Neither calculated nor measured, every value below is a machine-learned model's estimate of what the named method would find. Some random noise has been added.

The entry for Os(0001) on Pd₂Si(112̄1) with O at an areal density of 9.4 nm^-2 where the two meet (remark: not checked against measurements) records the ML-predicted r2SCAN work of separation (relaxed, with the impurity staying on whichever surface gives the lower energy) as 1.7 J/m^2.
In the ML-predicted r2SCAN description of Ni(001) on Y₂SiO₅(001) with S at a dose of 1.0e15 cm^-2 between them (remark: not checked against measurements), the work of adhesion (energy per area to part the interface into relaxed surfaces, leaving the impurity where the energy is lower) is about 0.3 J/m^2.
ML-predicted r2SCAN work of separation after relaxation for an interface holding S at a coverage of 0.44 ML between Ni(001) and MgGa₂O₄(001) (remark: not checked against measurements): 0.01 J/m^2.
Q: What is the ML-predicted r2SCAN+rVV10 relaxed separation work (lower of the values for leaving the impurity on the film or on the substrate) for the Bi(0001)/W-terminated WC(0001) interface with 1.71 ML of Cl (remark: this method has passed no lab check, and failed one on pairs that react)? A: about 0.4 J/m^2.
